Estimated by a model fitted to DFT

At the surrogate r2SCAN+rVV10 level, an AlAs(110)/Cu2SiSe3(010) stack shows a work of separation of 1.58 J/m².